| crystal | space group | case | functional | remark | result |
|---|---|---|---|---|---|
| YNbC2 | R-3m | - | ML-r2SCAN, quasi-harmonic to first order | - | mean linear thermal expansion at 300 K by r2SCAN 7.7 10⁻⁶/K |
| two-layer AgC3OH4Br | - | - | ML-r2SCAN+rVV10 | this method failed a lab check | work of separation 0.252 J/m² |
| tetragonal Nb5Ge3 | - | - | ML-r2SCAN | - | plasma energy in r2SCAN 3.15 eV |
| Ta5SiB2 | I4/mcm | (001) slab | ML-RPBE | - | adsorption energy of C by RPBE 0.12 eV |